1. LuPdGe (P-62m): ML-r2SCAN meta-GGA imaginary part of the interband dielectric function at 1.5 eV 16.5